Estimated by a model fitted to DFT

Pd₁₆S₇(110) on top of LaZn(110) was studied in ML-predicted r2SCAN+rVV10, where its work of separation equals 3.31 J/m². Sr₂NI(10-14) on top of CuInTe₂(110) was studied in ML-predicted r2SCAN+rVV10, where its work of separation equals 0.62 J/m². orthorhombic perovskite BaTiO₃(100) on top of La₂O₂Te(101) was studied in ML-predicted r2SCAN+rVV10, where its work of separation equals 1.7 J/m². Within ML-predicted r2SCAN+rVV10, TiTc(100) on top of V₈N(110) is found to have a work of separation of 6.82 J/m². InTaO₄(11-1) on top of CaO(100) was studied in ML-predicted r2SCAN+rVV10, where its work of separation equals 1.23 J/m². Within ML-predicted r2SCAN+rVV10, ZrTe₃(10-1) on top of RhSi(110) is found to have a work of separation of 1.09 J/m². Within ML-predicted r2SCAN+rVV10, Zn₂SnO₄(010) [spinel (110)] on top of BaBiO₃(111) is found to have a work of separation of 1.7 J/m². Ar(111) on top of InN(11-20) was studied in ML-predicted r2SCAN+rVV10, where its work of separation equals 0.16 J/m². NbN(001) covered by La(111) was studied in ML-predicted r2SCAN+rVV10 (remark: this method has passed no lab check, and failed one on pairs that react), where its work of separation equals 2.32 J/m². Within ML-predicted r2SCAN+rVV10, P-6m2 LiPd(10-11) on R-3m CdCN2(11-20) (remark: this method failed a lab check: work of separation) is found to have a work of separation of 1.67 J/m². P41212 TeO2(110) on P63/mmc TlInS2(0001) was studied in ML-predicted r2SCAN+rVV10, where its work of separation equals 0.65 J/m². Fm-3m LaMg3(110) on R-3m Sb2Te3(0001) was studied in ML-predicted r2SCAN+rVV10 (remark: this method failed a lab check: work of separation), where its work of separation equals 1.02 J/m². CaSnO₃(001) covered by Ir(001) was studied in ML-predicted r2SCAN+rVV10 (remark: this method failed a lab check: a work of adhesion's change between two substrates), where its work of separation equals 2.24 J/m². Sb₂Te(0001) on top of Cs₂GeF₆(111) was studied in ML-predicted r2SCAN+rVV10 (remark: this method failed a lab check: work of separation), where its work of separation equals 0.16 J/m². HoAuSn(110) on top of La₂O₂S(01-11) was studied in ML-predicted r2SCAN+rVV10, where its work of separation equals 1.21 J/m². Within ML-predicted r2SCAN+rVV10, Fm-3m TiN(100) on I4/mcm Co2B(110) is found to have a work of separation of 2.91 J/m². rhombohedral GeTe(11-20) on top of t-HfO₂(001) was studied in ML-predicted r2SCAN+rVV10, where its work of separation equals 0.36 J/m². Ti₅Si₄(101) on top of MnF₂(110) was studied in ML-predicted r2SCAN+rVV10 (remark: this method failed a lab check: work of separation), where its work of separation equals 1.63 J/m². I-4 Zr3Te(110) on Fm-3m Ir(100) was studied in ML-predicted r2SCAN+rVV10, where its work of separation equals 6.21 J/m². Ir(100) on top of TcP₃(100) was studied in ML-predicted r2SCAN+rVV10 (remark: this method failed a lab check: work of separation), where its work of separation equals 4.34 J/m². Within ML-predicted r2SCAN+rVV10, V₃Si(100) on top of Nb₄AlC₃(0001) is found to have a work of separation of 4.38 J/m². NiSi(001) on top of LiPd(10-10) was studied in ML-predicted r2SCAN+rVV10, where its work of separation equals 3.42 J/m². Within ML-predicted r2SCAN+rVV10, Fm-3m NbC(100) on I4/mcm Zr2Si(001) is found to have a work of separation of 3.16 J/m². Within ML-predicted r2SCAN+rVV10, TiRe(110) on top of BaBiO₃(10-1) (remark: this method failed a lab check: work of separation) is found to have a work of separation of 3.89 J/m².